Values estimated by a neural network

Calculations on Ba6Nb2Ga (P42/mnm) with ML-r2SCAN meta-GGA yield an electronic density of states at the Fermi level N(E_F) of 0.75 per eV per atom.